A fitted model's guesses for known or invented materials (not simulated directly):

With ML-r2SCAN+rVV10 with HSE06 band edges, we obtain for rhombohedral Ga₂O₃(0001) covered by Er(101̄0) (remark: this method failed a lab check; 4f levels left out) an electron barrier of 0.23 eV.
Calculations on P63/mmc Re(0001) on P-3m1 SnS2(0001) with ML-r2SCAN+rVV10 with HSE06 band edges (remark: this method failed a lab check) yield an electron barrier of 0.68 eV.
Calculations on GeF₂(011) covered by NiSi(011) with ML-r2SCAN+rVV10 with HSE06 band edges (remark: this method failed a lab check) yield an electron barrier of 2.42 eV.
Calculations on I4/mmm HfH2(101) on P21/c LaTaO4(100) with ML-r2SCAN+rVV10 with HSE06 band edges (remark: this method failed a lab check) yield an electron barrier of 0.31 eV.
Calculations on NaRhO₂(0001) covered by Ti(0001) with ML-r2SCAN+rVV10 with HSE06 band edges (remark: this method failed a lab check) yield an electron barrier of 2.17 eV.
With ML-r2SCAN+rVV10 with HSE06 band edges, we obtain for I4/mcm CoSn2(101) on P42/mnm SnO2(110) (remark: this method failed a lab check) an electron barrier of -0.23 eV.
With ML-r2SCAN+rVV10 with HSE06 band edges, we obtain for cubic CdSe(110) covered by TiSi₂(111) (Fddd) (remark: this method failed a lab check) an electron barrier of -0.12 eV.
With ML-r2SCAN+rVV10 with HSE06 band edges, we obtain for PbBi₂S₄(100) covered by Zr₃Te(100) (remark: this method failed a lab check) an electron barrier of 0.00 eV.
With ML-r2SCAN+rVV10 with HSE06 band edges, we obtain for Ca₃VN₃(100) covered by Co₂Si(100) (remark: this method failed a lab check) an electron barrier of 1.16 eV.
Calculations on tetragonal MgMoO₄(112) covered by NdB₆(111) with ML-r2SCAN+rVV10 with HSE06 band edges (remark: this method failed a lab check; 4f levels left out) yield an electron barrier of 0.33 eV.
Calculations on Fm-3m VN(100) on Pmn21 Cu2CdSiSe4(010) with ML-r2SCAN+rVV10 with HSE06 band edges (remark: this method failed a lab check) yield an electron barrier of 0.12 eV.
Calculations on P63/mmc Co(10-10) on Pnna BiNbO4(010) with ML-r2SCAN+rVV10 with HSE06 band edges (remark: this method failed a lab check) yield an electron barrier of 1.51 eV.
Calculations on tetragonal HfO₂(100) covered by tetragonal YSi₂(001), lattice match 2 with ML-r2SCAN+rVV10 with HSE06 band edges (remark: this method failed a lab check) yield an electron barrier of 1.90 eV.
Calculations on P63/m Ti3Se4(11-20) on P21/c As2Se3(010) with ML-r2SCAN+rVV10 with HSE06 band edges (remark: this method failed a lab check) yield an electron barrier of 0.93 eV.
Calculations on PtS(101) covered by Sb(0001) with ML-r2SCAN+rVV10 with HSE06 band edges (remark: this method failed a lab check) yield an electron barrier of 0.74 eV.
Calculations on CaCN₂(112̄0) covered by HfRu(110) with ML-r2SCAN+rVV10 with HSE06 band edges (remark: this method failed a lab check) yield an electron barrier of 1.76 eV.
With ML-r2SCAN+rVV10 with HSE06 band edges, we obtain for Fm-3m Pd(111) on I-42m Cu2WS4(001) (remark: this method failed a lab check) an electron barrier of 0.83 eV.
With ML-r2SCAN+rVV10 with HSE06 band edges, we obtain for Fm-3m HoAs(100) on C2/m In2Ge2O7(010) (remark: this method failed a lab check; 4f levels left out) an electron barrier of 0.14 eV.
With ML-r2SCAN+rVV10 with HSE06 band edges, we obtain for LaOS(201) covered by Pb(100) (remark: this method failed a lab check) an electron barrier of 1.18 eV.
With ML-r2SCAN+rVV10 with HSE06 band edges, we obtain for P4/mmm CoPt(100) on F-43m CdTe(100) (remark: this method failed a lab check) an electron barrier of 0.65 eV.
Calculations on Cu₃VS₄(110) covered by HfH₂(101) with ML-r2SCAN+rVV10 with HSE06 band edges (remark: this method failed a lab check) yield an electron barrier of 0.64 eV.
Calculations on Ba₃As₂O₈(011̄2) covered by MnIr(112) with ML-r2SCAN+rVV10 with HSE06 band edges (remark: this method failed a lab check) yield an electron barrier of 2.15 eV.
Calculations on Ca₄As₂O(001) covered by Tm(101̄0) with ML-r2SCAN+rVV10 with HSE06 band edges (remark: this method failed a lab check; 4f levels left out) yield an electron barrier of 0.07 eV.
With ML-r2SCAN+rVV10 with HSE06 band edges, we obtain for Pm-3m CuAu3(110) on Fm-3m GeTe(110) (remark: this method failed a lab check) an electron barrier of 0.38 eV.